Estimates for ideal, clean interfaces

formula; functional; remark; result
VH2 (111) on HfSiS (001); estimated r2SCAN+rVV10; -; interface separation energy 0.7 J/m^2
Ta (110) on top of RuO2 (101) (rutile structure); estimated r2SCAN+rVV10; this method has passed no lab check, and failed one on pairs that react; work of interfacial separation per unit area 5.16 J/m^2
Cmcm NiB(010) on Cmcm CaAg(010); estimated r2SCAN+rVV10; -; interface separation energy 2.01 J/m^2
Al (111) on FePd (001); estimated r2SCAN+rVV10; -; interface separation energy 3.73 J/m^2
V (110) on Sr3V2O8 (0001); estimated r2SCAN+rVV10; this method failed a lab check: work of separation; interface separation energy 1.34 J/m^2
Sr2GeSe4 (100) on Ag2O3 (010); estimated r2SCAN+rVV10; -; interface separation energy 1.69 J/m^2
Pd3S (001) on BaF2 (111); estimated r2SCAN+rVV10; this method failed a lab check: work of separation; interface separation energy 0.55 J/m^2
Ni (110) on NiAl (110); estimated r2SCAN+rVV10; -; interface separation energy 3.87 J/m^2